Estimates, from a fitted model

Slide 4: Rb4V2Ni2Te9As11 at a glance
ML-estimated bulk modulus: 29 GPa